Predictions of a model fitted to DFT for real and hypothetical materials (not first-principles results).

elemental rhodium, dilute solid solution of germanium by ML-DFT-r2SCAN -> solution enthalpy referenced to the pure solute element -0.80 eV
wolfram, dilute solid solution of manganese by ML-DFT-r2SCAN -> solution enthalpy referenced to the pure solute element 0.63 eV
cubic iridium (Fm-3m), dilute solid solution of gallium by ML-DFT-r2SCAN -> solution enthalpy referenced to the pure solute element -0.46 eV
V (Im-3m), dilute Zr solute by ML-DFT-r2SCAN -> solution enthalpy referenced to the pure solute element 1.18 eV
rhombohedral elemental antimony (R-3m), dilute solid solution of cobalt by ML-r2SCAN+rVV10 -> solution enthalpy referenced to the pure solute element 1.56 eV
Al (P63/mmc), dilute Au solute by ML-DFT-r2SCAN -> solution enthalpy referenced to the pure solute element -0.35 eV
Mo (Pm-3n), dilute Al solute by ML-DFT-r2SCAN -> solution enthalpy referenced to the pure solute element -0.65 eV
metallic silver, dilute solid solution of vanadium by ML-DFT-r2SCAN -> solution enthalpy referenced to the pure solute element 1.01 eV
hexagonal titanium (P63/mmc), dilute solid solution of molybdenum by ML-DFT-r2SCAN -> solution enthalpy referenced to the pure solute element 0.59 eV